These calculated values have been blurred a little, so none is exact

beta-Si3N4 (space group P63/m), P replacing a Si atom next to Si on the N site by approximate HSE06 (remark: P_Si–Si_N(-1) can rearrange into a lower defect; P_Si–Si_N can rearrange into a lower defect) → binding energy of the -1 complex 4.64 eV